Surrogate-model predictions

compound & symmetry & system & theory & remark & result \\
\hline
3C-SiC & - & S on Si's site next to interstitial Li & ML-HSE06 & shallow levels aren't counted & transition level below conduction band (+2/+1) 1.08 eV \\
HfO2 & Pca21 & Zr on Hf's site next to interstitial vanadium (V, which isn't a vacancy) & surrogate HSE06 & shallow levels aren't counted & (-2/-3) charge transition level below the CBM 0.39 eV \\
silicon & - & Cr on Si's site next to interstitial Na & surrogate HSE06 & shallow levels aren't counted & E_C − ε(+2/+1) 1.08 eV \\
wurtzite GaN & P63mc & nearest-neighbour pair of the Ni interstitial and substitutional Sn on the Ga site & ML-HSE06 & shallow levels aren't counted & energy of the +2/+1 transition below the conduction band bottom 1.99 eV \\